These notes report only estimates from a machine-learned model of what the named methods would give, not calculations or measurements. Some random noise has been added.

What does estimated r2SCAN give for the interfacial dopant segregation energy of an interstitial fluorine atom located at the Si(111)/Ni3Ge (Cu3Au type) boundary (remark: an idealized interface)? -1.0 eV.
Using estimated r2SCAN, we find that the interfacial segregation energy (energy at the preferred interface site, taking the semiconductor interior as zero) for interstitial iron placed at the Cu (fcc)-on-Si(111) interface (remark: an idealized interface) is about -1.70 eV.
Result for a defect pair of sulfur at the oxygen position and scandium at the beryllium position (S<sub>O</sub>–Sc<sub>Be</sub>) in wurtzite BeO, estimated HSE06 level, binding energy of the complex (positive if bound) for neutral pair from neutral constituents: -0.87 eV.
Checked the estimated HSE06 binding energy E_b (positive means attraction) for neutral pair from neutral constituents for Ca on N's site next to interstitial Zn in Si2N2O (Cmc21) and got about 3.66 eV.
Based on estimated HSE06, the binding energy Eb (energy released on pairing) for neutral pair from neutral constituents for substitutional Br on the Ge site next to substitutional Bi on the Ge site in zinc-blende SiGe (F-43m, compositionally ordered alloy) is estimated at about 1.0 eV.
Density functional theory with estimated r2SCAN+rVV10 puts the interfacial work of separation (both surfaces relaxed, impurity retained by the one that binds it more strongly) for an overlayer of Sb(0001) on C54-type TiSi2(001) with oxygen at 1.11 monolayer coverage at the buried interface (remark: this method has passed no lab check, and failed one on pairs that react) at about 0.4 J m⁻².
Based on estimated HSE06, the complex binding energy (energy cost of separating the pair) for neutral defects for the (C$_\text{i}$ + Au$_\text{Si}$) complex in diamond cubic Si is estimated at about 1.1 eV.
Within the estimated r2SCAN approximation, the bulk-to-interface transfer energy (dopant energy at the best interface site minus that in the semiconductor) for the amorphous AlO1.29N0.14/Si(100) interface with phosphorus occupying one Si site (remark: an idealized interface; a learned potential made the glass) takes the value -0.18 eV.
What does estimated r2SCAN give for the segregation energy (negative when the best interface site is more stable than a site inside the semiconductor) of interstitial chromium at the interface of Ge(110) with an overlayer of Zr5Si3 (Mn5Si3 type) (remark: an idealized interface)? -3.16 eV.
At the estimated r2SCAN+rVV10 level, the relaxed adhesion energy (work per area to split the interface, minimized over which surface keeps the impurity) for Ca(001) on ReB2(11-20) with 1.25 ML of fluorine trapped beneath the film (remark: this method has passed no lab check, and failed one on pairs that react) is 2.8 J m⁻².
